Estimated by a model fitted to DFT

## HfSiO4 (space group I41/amd), N migration by the interstitial mechanism, zircon-type, charge +1
estimated HSE06 results
migration barrier: 2.11 eV

## tetragonal TiO2 (space group P42/mnm), migration of the Si interstitial, rutile, q = 0
surrogate HSE06 results
migration barrier: 1.04 eV

## cubic Cu2O (space group Pn-3m), migration of the S interstitial, cuprite, q = +2
estimated r2SCAN results
migration barrier: 0.72 eV

## cubic GaSb (space group F-43m), migration of the Ge interstitial, zinc-blende, q = -2
ML-r2SCAN results
migration barrier: 0.97 eV